- Mg<sub>0.25</sub>Zn<sub>0.75</sub>Se/AlSb<sub>0.1875</sub>P<sub>0.8125</sub> heterojunction, (110) orientation, at the in-plane lattice constant of GaAs: ML-HSE06+SOC (remark: this method failed a lab check) hole barrier from the first layer into the second -0.8 eV
- In<sub>0.375</sub>Al<sub>0.625</sub>As<sub>0.625</sub>P<sub>0.375</sub>/InP heterojunction, (110) orientation, at the in-plane lattice constant of Al<sub>0.6875</sub>Ga<sub>0.3125</sub>P: ML-HSE06+SOC (remark: this method failed a lab check) hole barrier from the first layer into the second -0.1 eV
- In0.0625Al0.9375As/ZnSe on GaAs(001): ML-HSE06+SOC (remark: this method failed a lab check) hole barrier from the first layer into the second 0.5 eV
- Al0.5Ga0.5N/In0.375Al0.625N on GaN(10−10): ML-HSE06+SOC (remark: this method failed a lab check) hole barrier from the first layer into the second -0.3 eV
- GaSb/Al<sub>0.75</sub>In<sub>0.25</sub>Sb heterojunction, (001) orientation, at the in-plane lattice constant of InP: ML-HSE06+SOC (remark: this method failed a lab check) hole barrier from the first layer into the second 0.3 eV
- Cd<sub>0.5625</sub>Zn<sub>0.4375</sub>Se/Zn<sub>0.125</sub>Cd<sub>0.1875</sub>Mg<sub>0.6875</sub>Se heterojunction, (001) orientation, at the in-plane lattice constant of InP: ML-HSE06+SOC (remark: this method failed a lab check) hole barrier from the first layer into the second 0.5 eV
- Ga<sub>0.9375</sub>In<sub>0.0625</sub>As/InP<sub>0.5</sub>As<sub>0.5</sub> heterojunction, (001) orientation, at the in-plane lattice constant of InP: ML-HSE06+SOC (remark: this method failed a lab check) hole barrier from the first layer into the second 0.3 eV
- In<sub>0.3125</sub>Ga<sub>0.6875</sub>As<sub>0.3125</sub>Sb<sub>0.6875</sub>/AlSb<sub>0.5</sub>As<sub>0.5</sub> heterojunction, (001) orientation, at the in-plane lattice constant of InAs: ML-HSE06+SOC (remark: this method failed a lab check) hole barrier from the first layer into the second 0.5 eV
- In<sub>0.5</sub>Al<sub>0.5</sub>As<sub>0.9375</sub>Sb<sub>0.0625</sub>/Ga<sub>0.4375</sub>Al<sub>0.5625</sub>As heterojunction, (001) orientation, at the in-plane lattice constant of InP: ML-HSE06+SOC (remark: this method failed a lab check) hole barrier from the first layer into the second 0.0 eV
- MgSe<sub>0.9375</sub>S<sub>0.0625</sub>/Al<sub>0.9375</sub>In<sub>0.0625</sub>As heterojunction, (001) orientation, at the in-plane lattice constant of AlSb: ML-HSE06+SOC (remark: this method failed a lab check) hole barrier from the first layer into the second -1.6 eV
- InAs/InP<sub>0.25</sub>As<sub>0.75</sub> heterojunction, (001) orientation, at the in-plane lattice constant of In<sub>0.5625</sub>Ga<sub>0.4375</sub>As: ML-HSE06+SOC (remark: this method failed a lab check) hole barrier from the first layer into the second 0.1 eV
- In0.3125Ga0.6875As0.75Sb0.25/In0.1875Ga0.8125Sb on GaSb(001): ML-HSE06+SOC (remark: this method failed a lab check) hole barrier from the first layer into the second -0.3 eV
- GaSb/Ga<sub>0.4375</sub>Al<sub>0.5625</sub>P heterojunction, (001) orientation, at the in-plane lattice constant of AlP: ML-HSE06+SOC (remark: this method failed a lab check) hole barrier from the first layer into the second 2.1 eV
- Cd0.125Zn0.875O/GaN on Mg0.1875Zn0.8125O(0001): ML-HSE06+SOC (remark: this method failed a lab check) hole barrier from the first layer into the second 0.1 eV
- Cd<sub>0.4375</sub>Mg<sub>0.5625</sub>S<sub>0.4375</sub>Te<sub>0.5625</sub>/GaSb<sub>0.9375</sub>As<sub>0.0625</sub> heterojunction, (001) orientation, at the in-plane lattice constant of CdSe<sub>0.5</sub>Te<sub>0.5</sub>: ML-HSE06+SOC (remark: this method failed a lab check) hole barrier from the first layer into the second -1.4 eV
- Ge<sub>0.6875</sub>Si<sub>0.3125</sub>/Ge heterojunction, (001) orientation, at the in-plane lattice constant of Si<sub>0.875</sub>Ge<sub>0.125</sub>: ML-HSE06+SOC (remark: this method failed a lab check) hole barrier from the first layer into the second -0.3 eV
- Al0.1875Ga0.8125As0.5625Sb0.4375/In0.125Ga0.875As on GaAs(001): ML-HSE06+SOC (remark: this method failed a lab check) hole barrier from the first layer into the second 0.5 eV
- In0.6875Ga0.3125As/In0.4375Al0.125Ga0.4375As0.75Sb0.25 on InAs(001): ML-HSE06+SOC (remark: this method failed a lab check) hole barrier from the first layer into the second -0.1 eV
- AlP<sub>0.0625</sub>As<sub>0.9375</sub>/Ga<sub>0.6875</sub>Al<sub>0.3125</sub>Sb heterojunction, (001) orientation, at the in-plane lattice constant of In<sub>0.625</sub>Ga<sub>0.375</sub>P: ML-HSE06+SOC (remark: this method failed a lab check) hole barrier from the first layer into the second -1.5 eV
- Ge<sub>0.21875</sub>Si<sub>0.78125</sub>/Ge heterojunction, (001) orientation, at the in-plane lattice constant of Si<sub>0.5</sub>Ge<sub>0.5</sub>: ML-HSE06+SOC (remark: this method failed a lab check) hole barrier from the first layer into the second -0.7 eV
- AlP/Al0.875Ga0.125As0.3125P0.6875 on GaP(001): ML-HSE06+SOC (remark: this method failed a lab check) hole barrier from the first layer into the second -0.4 eV
- Ge<sub>0.9375</sub>Si<sub>0.0625</sub>/Sn<sub>0.03125</sub>Si<sub>0.96875</sub> heterojunction, (001) orientation, at the in-plane lattice constant of Si: ML-HSE06+SOC (remark: this method failed a lab check) hole barrier from the first layer into the second 0.9 eV
- Ga<sub>0.625</sub>In<sub>0.375</sub>As/AlAs heterojunction, (110) orientation, at the in-plane lattice constant of GaAs: ML-HSE06+SOC (remark: this method failed a lab check) hole barrier from the first layer into the second 0.8 eV
- In0.6875Ga0.3125As/InAs on GaSb(001): ML-HSE06+SOC (remark: this method failed a lab check) hole barrier from the first layer into the second 0.1 eV
- InAs/AlAs0.125Sb0.875 on GaP0.3125Sb0.6875(001): ML-HSE06+SOC (remark: this method failed a lab check) hole barrier from the first layer into the second -0.2 eV
- AlAs0.5625Sb0.4375/Al0.9375Ga0.0625As0.375Sb0.625 on InP(110): ML-HSE06+SOC (remark: this method failed a lab check) hole barrier from the first layer into the second -0.3 eV
- GaSb/In<sub>0.8125</sub>Al<sub>0.1875</sub>As<sub>0.5</sub>Sb<sub>0.5</sub> heterojunction, (001) orientation, at the in-plane lattice constant of In<sub>0.75</sub>Al<sub>0.25</sub>As: ML-HSE06+SOC (remark: this method failed a lab check) hole barrier from the first layer into the second 0.3 eV
- Al<sub>0.1875</sub>Ga<sub>0.8125</sub>As<sub>0.375</sub>Sb<sub>0.625</sub>/Al<sub>0.375</sub>Ga<sub>0.625</sub>As<sub>0.9375</sub>P<sub>0.0625</sub> heterojunction, (110) orientation, at the in-plane lattice constant of Ge: ML-HSE06+SOC (remark: this method failed a lab check) hole barrier from the first layer into the second 1.0 eV
- In0.1875Al0.125Ga0.6875As/In0.25Al0.75As0.625P0.375 on GaAs(001): ML-HSE06+SOC (remark: this method failed a lab check) hole barrier from the first layer into the second 0.5 eV
- InP<sub>0.625</sub>As<sub>0.375</sub>/In<sub>0.25</sub>Al<sub>0.75</sub>As<sub>0.5</sub>Sb<sub>0.5</sub> heterojunction, (001) orientation, at the in-plane lattice constant of InP: ML-HSE06+SOC (remark: this method failed a lab check) hole barrier from the first layer into the second -0.4 eV
- AlSb<sub>0.4375</sub>As<sub>0.5625</sub>/Al<sub>0.1875</sub>In<sub>0.8125</sub>P heterojunction, (001) orientation, at the in-plane lattice constant of InP: ML-HSE06+SOC (remark: this method failed a lab check) hole barrier from the first layer into the second 0.4 eV
- AlSb/Ga<sub>0.5</sub>In<sub>0.5</sub>As heterojunction, (001) orientation, at the in-plane lattice constant of In<sub>0.5</sub>Al<sub>0.5</sub>As: ML-HSE06+SOC (remark: this method failed a lab check) hole barrier from the first layer into the second 0.4 eV